Estimates for ideal, clean interfaces

Within estimated r2SCAN+rVV10, P4/mmm MnIr(110) on Fd-3m YNi2(110) is found to have a work of separation W_sep of 3.99 J/m².
Within estimated r2SCAN+rVV10, zircon-type CaCrO4(110) covered by cubic LaPb3(100) (remark: this method failed a lab check: work of separation) is found to have a work of separation W_sep of 1.19 J/m².
cubic ZrRh3(110) covered by rutile-type RuO2(100) was studied in estimated r2SCAN+rVV10, where its work of separation W_sep equals 3.37 J/m².
Within estimated r2SCAN+rVV10, CuAl2-structured Ta2Si(101) with a CuPd(110) overlayer (remark: this method has passed no lab check, and failed one on pairs that react) is found to have a work of separation W_sep of 4.31 J/m².
orthorhombic PtGe2(010) covered by cubic LaRu2(100) was studied in estimated r2SCAN+rVV10, where its work of separation W_sep equals 2.9 J/m².
Within estimated r2SCAN+rVV10, cubic InP(111)A covered by cubic GaAs(111)B is found to have a work of separation W_sep of 2.23 J/m².
cubic TaN(100) covered by L12-ordered CuAu3(100) was studied in estimated r2SCAN+rVV10, where its work of separation W_sep equals 2.21 J/m².
B-terminated aluminium diboride-structured TiB2(0001) with a Ce(001) overlayer was studied in estimated r2SCAN+rVV10 (remark: this method has passed no lab check, and failed one on pairs that react), where its work of separation W_sep equals 5.1 J/m².